Estimates, from a fitted model

# ML-estimated band gap [eV]; ML-estimated average volume per atom [Å³/atom]
praseodymium orthotantalate = 4.40 13.37
F4Nd2S = 4.37 15.43
Sm0.05Nd0.95BiSSeO = 0.57 22.8
CaGeN2 = 3.71 13.22
Cu1.95Zn1.1Sn0.9216Si0.0384Se4 = 1.07 22.8
Nd6N8O49 = 3.91 14.80
PbMo0.6W0.4O4 = 3.53 14.91
CuH6N2Br2 = 2.70 12.46
K0.12Ag0.88AlSe2 = 2.52 24.4
Bi0.6Sb1.4Se2.73S0.27 = 0.98 27.0
Ta3AlCd3P4O10 = 2.26 14.63
Cs3Sb6BeCl15 = 3.06 31.6
SrLi2O2 = 6.29 12.09
Ta0.5Nb1.5P4O15 = 3.91 14.26
SmNb0.97Ta0.03O4 = 4.80 12.92
AgBi0.05AsPb0.95S3 (P21/c) = 1.78 23.1